Estimates, from a fitted model

Columns: ML-estimated photoelectric work function [eV]; ML-estimated formation enthalpy [eV per atom]; ML-estimated volume per atom [Å³]
gallium monoxide | 5.1 -1.99 14.67
CeTeI | 3.9 -1.73 36.0
Sc2Se3 | 4.7 -1.91 23.9
Zr0.98Eu0.02 | 3.8 -0.07 23.5
calcium barium oxide Ca3BaO | 2.8 -1.27 33.5
DySCl (Pmmn) | 4.8 -2.47 26.4
TaZn2 intermetallic | 4.3 -0.15 14.81
VB4 | 5.0 -0.45 7.65
tin tantalum sulfide SnTa2S6 | 5.1 -0.91 21.3
MgCuNS | 4.7 -0.53 14.12
neodymium oxide NdO6 | 5.3 -1.18 14.69
cesium praseodymium bromide Cs3PrBr6 | 3.7 -2.18 43.3
tungsten antimonide WSb | 4.7 0.08 19.55
La0.8Ca0.2Be13 intermetallic | 3.6 -0.11 10.22
lanthanum barium boride La0.66Ba0.34B6 | 2.5 -0.49 10.49
zinc cadmium telluride Zn0.94Cd0.06Te | 5.2 -0.59 28.4
titanium aluminum germanide Ti5AlGe2 | 4.0 -0.63 16.34
nickel boride NiB2 | 5.3 -0.15 7.75
germanium monoxide | 5.5 -1.41 15.04